Neural-network predictions for materials that may not exist:

Crystal & Space group & System & Theory & Remark & Result \\
\hline
PrSI & Pmmn & - & ML-HSE06+D3 & 4f levels left out & predicted VBM–CBM gap 3.5 eV \\
Cs6Zr2Np3Mn2Br12F18 & P21 & - & ML-r²SCAN+U+rVV10 and HSE06 & - & static dielectric constant ε$_0$ 8 \\
Er6NiI10 & P-1 & - & ML-r²SCAN+rVV10 & - & compression modulus 23 GPa \\
amorphous B96Sr4 oxynitride with 34% N & - & - & ML-r²SCAN with HSE06's shift & a learned potential made the glass; this method failed a lab check & predicted Tauc gap 5.4 eV \\
columbite iron(II) niobate & - & interstitial Fe diffusion, ion charge: 2, path: the easiest & ML-r²SCAN+U on a learned potential's paths & - & migration energy 1.8 eV \\
K-terminated potassium magnesium fluoride (001)/cadmium(0001) interface & - & - & ML-r²SCAN+rVV10 with HSE06 band edges & - & barrier height Φ$_{Bn}$ 4.8 eV \\
(001)-oriented URh2Si2 surface & I4/mmm & - & ML-r²SCAN & - & workfunction 2.8 eV \\
CaZnNi2Ge2 & P-3m1 & - & ML-r²SCAN & - & plasma energy 5.2 eV \\
dimolybdenum nitride (100)/nickel monoaluminide (110) interface & - & - & ML-r²SCAN+rVV10 & this method failed a lab check & reversible work per unit area to separate the interface into two free surfaces 3.1 J m⁻² \\
Ba$_2$Mg$_3$Co & P4/mmm & - & ML-r²SCAN & - & predicted VBM–CBM gap 0.0 eV \\
sodium(110)/6H silicon carbide (0001)B interface & - & - & ML-r²SCAN+rVV10 with HSE06 band edges & this method failed a lab check & barrier height Φ$_{Bn}$ 1.5 eV \\
Na$_2$VO$_2$(PO$_4$) & C2/m & (100)-oriented surface, from the bulk band edges & ML-r²SCAN & - & E$_{vac}$ − E$_{VBM}$ 6.7 eV \\
C$_7$H$_{11}$NO$_4$(10$\bar{2}$) slab & P2$_1$ & from the bulk band edges & ML-HSE06 & - & E$_{vac}$ − E$_{VBM}$ 6.8 eV \\
AgZnGaO$_3$ & C222$_1$ & - & ML-r²SCAN & - & compression modulus 124 GPa \\
LaTaVGe$_2$ & I$\bar{4}$m2 & - & ML-r²SCAN & - & electrical resistivity at 300 K 47 μΩ cm \\
antimony-tellurium-selenium glass (28 at.% Sb, 38 at.% Te and 34 at.% Se) & - & - & ML-r²SCAN+rVV10 & a learned potential made the glass & formation energy -0.1 eV atom⁻¹ \\
cesium graphite (CsC$_8$) & Fddd & point defect V$_{\mathrm{Cs}}$ (q = 0), Cs-rich & ML-r²SCAN & - & E$_{form}$ 1.4 eV \\
TeS2 & C2 & - & ML-r²SCAN+rVV10 & - & m$_h$ 0.6 m_0 \\
double-layer MnAs$_2$Te$_4$ & - & - & ML-r²SCAN+rVV10 & this method failed a lab check & energy per unit area required to separate the layers 0.33 J m⁻² \\
KNa$_2$Ag$_3$As$_2$ & R$\bar{3}$m & - & ML-r²SCAN+rVV10 & - & m$_h$ 0.4 m_0 \\
Rb$_2$NaHoCl$_6$ & Fm$\bar{3}$m & - & ML-r²SCAN+rVV10 & - & m$_h$ 2.1 m_0 \\
Sc$_5$Ge$_4$ & Pnma & - & ML-r²SCAN, from the Fermi surface & - & mean plasma frequency 1.7 eV \\
Li$_3$CrF$_6$ & R3 & - & ML-r²SCAN+U+rVV10 & - & shear modulus μ 39 GPa \\
MgMnO2 & R-3m & - & ML-HSE06 & - & optical dielectric constant 3.7 \\
amorphous Zn85Zr15 oxide & - & - & ML-r²SCAN+rVV10 & a learned potential made the glass & gravimetric density 5.5 g/cm³ \\
Ce$_2$P$_2$Se & P$\bar{3}$m1 & at 300 K & ML-r²SCAN & - & lattice thermal conductivity without isotope scattering 9 W/(m K) \\
copper indium oxide (01$\bar{1}$2)/barium stannate (110) junction, fit 3 & - & - & ML-r²SCAN+rVV10 with HSE06 band edges & - & valence band discontinuity ΔE$_v$ (positive if higher in CuInO$_2$) 2.1 eV \\
Hf3Ti2NbN6 & C2/m & - & ML-r²SCAN & - & predicted VBM–CBM gap 0.0 eV \\
1L hafnium diselenide on a niobium carbide (100) electrode & - & - & ML-r²SCAN+rVV10 with HSE06 band edges & this method failed a lab check & barrier height Φ$_{Bn}$ 0.2 eV \\
SiAs & Cmc21 & (110) surface & ML-r²SCAN+rVV10 & - & E$_{vac}$ − E$_{VBM}$ 5.4 eV \\
PZT 50/50 (100) [perovskite (110)]/CuBSe$_2$(101) junction & - & - & ML-r²SCAN+rVV10 with HSE06 band edges & - & valence band discontinuity ΔE$_v$ (positive if higher in Pb$_2$ZrTiO$_6$) -2.0 eV \\
NaMnPaO4 & Imma & - & ML-r²SCAN+U & - & m$_h$ 5 m_0 \\